Calculated results with some random noise added

We ran approximate HSE06 on carbon at an oxygen site paired with a Ga_In substitution in bixbyite In2O3 (remark: the host may rearrange around C_O(+4)) and found that its binding energy (attraction positive) for C_O(+4) + Ga_In(0) + e⁻ → C_O–Ga_In(+3) is 2.18 eV. When the first-neighbour pair formed by one N atom in place of a host O atom and substitutional Hf on the Al site in theta-Al2O3 (C2/m) is calculated with approximate HSE06, the energy lowering upon pairing, Hf_Al(-1) + N_O(-1) → Hf_Al–N_O(-2) is -0.37 eV.